Surrogate-model predictions

Calculations on substitutional K on the Ga sublattice paired with Si on the As site in zinc-blende GaAs with estimated HSE06 yield a stabilization energy of the pair in K_Ga(-2) + Si_As(-1) → K_Ga–Si_As(-3) of -0.92 eV.